Please note that all values here are machine-learned estimates of the indicated method's results, not actual calculations or measurements. Some random noise has been added.

Property: work of adhesion (energy per area to part the interface into relaxed surfaces, leaving the impurity where the energy is lower); system: an interface holding 1.2e15 Al atoms per square centimetre between Pt(111) and GeO2(101) (rutile structure) (remark: not checked against measurements); ML-r2SCAN value: about 3.26 J/m2.
Within the ML-r2SCAN approximation, the work of separation (relaxed, with the impurity staying on whichever surface gives the lower energy) for the Na(110)/TiO2-ended cubic perovskite-type SrTiO3(001) boundary decorated with Si at 13.2 atoms per nm² (remark: not checked against measurements) takes the value 0.63 J/m2.
The short answer is that the ML-r2SCAN+rVV10 film-substrate work of separation (including relaxation, with the impurity remaining on the surface where it is more stable) for Ni(001) in contact with TiN(001) (rock salt structure) across an interface containing B at an areal density of 12.4 nm^-2 (remark: this method has passed no lab check, and failed one on pairs that react) is 2.97 J/m².
Based on ML-r2SCAN, the relaxed film-substrate work of separation for Pd(111) on Hf-ended SrHfO3(101) (orthorhombic perovskite structure) with a sheet density of 6.8e14 Cl atoms per cm² between them (remark: not checked against measurements) is estimated at about 0.5 J/m².
Method: ML-r2SCAN; property: work of separation (relaxed, with the impurity staying on whichever surface gives the lower energy); structure: NiAl(110) on WB(112) (α-MoB structure) with 8.7 O atoms per square nanometre between them (remark: not checked against measurements); value: 0.60 J/m2.
What does ML-r2SCAN+rVV10 give for the work of adhesion (energy per area to part the interface into relaxed surfaces, leaving the impurity where the energy is lower) of an overlayer of Be(0001) on Nb-ended aluminium diboride-type NbB2(0001) with O at 6.9 atoms per nm² at the buried interface (remark: this method has passed no lab check, and failed one on pairs that react)? 2.80 J/m2.
As for the Pd(111)/baddeleyite-type ZrO2(-111) interface with 1.3e15 atoms/cm² of C (remark: this method failed a lab check: a work of adhesion's change between two substrates), the relaxed separation work (lower of the values for leaving the impurity on the film or on the substrate) with ML-r2SCAN+rVV10 comes out at 0.9 J/m2.
This section concerns the CuAu(101)/C54-type TiSi2(111) interface with 3.0 atoms of Mg per square nanometre (remark: this method has passed no lab check, and failed one on pairs that react), whose relaxed work of adhesion in ML-r2SCAN+rVV10 is 2.08 J/m².
ML-r2SCAN+rVV10 relaxed separation work for CuAu(101) on rutile-type SnO2(101) with C at 12.5 atoms per nm² between them (remark: this method failed a lab check: a work of adhesion's change between two substrates): 0.43 J/m2.
We consider a film of Sn(100) on rock salt-type ZrN(001) with 7.6e14 atoms/cm² of N at the interface (remark: this method has passed no lab check, and failed one on pairs that react), for which the ML-r2SCAN+rVV10 work of separation (relaxed, with the impurity staying on whichever surface gives the lower energy) is about 2.07 J/m2.
Density functional theory with ML-r2SCAN+rVV10 puts the relaxed adhesion energy (work per area to split the interface, minimized over which surface keeps the impurity) for Pd(001) on Li3PO4(010) (lithiophosphate structure) with S at 1/4 monolayer coverage where the two meet (remark: this method failed a lab check: a work of adhesion's change between two substrates) at 0.3 J/m2.
